UO2(SO4) [P-1] by ML-r²SCAN+rVV10 shifted to the HSE06 gap → direct absorption edge (α = 10 μm⁻¹) 4.66 eV
C12H12ClN3S5 [P-1] by ML-r²SCAN+rVV10 shifted to the HSE06 gap → direct absorption edge (α = 10 μm⁻¹) 2.04 eV
Na3OsS4(SH)2 [P2_1/m] by ML-r²SCAN shifted to the HSE06 gap → direct absorption edge (α = 10 μm⁻¹) 2.10 eV
C8H9NbONa [P-1] by ML-r²SCAN+rVV10 shifted to the HSE06 gap → direct absorption edge (α = 10 μm⁻¹) 3.47 eV